Properties predicted by machine learning (not first-principles results)

Rb5TlCl6 (P1); ML-r²SCAN+rVV10; θ_Debye: 155 K
Ni₃TeAuN (No. 123); ML-r2SCAN; θ_Debye: 269 K
Nd5Sb3 (P63/mcm); ML-r2SCAN; θ_Debye: 234 K
HfCrPd₆ (No. 187); ML-r2SCAN; θ_Debye: 305 K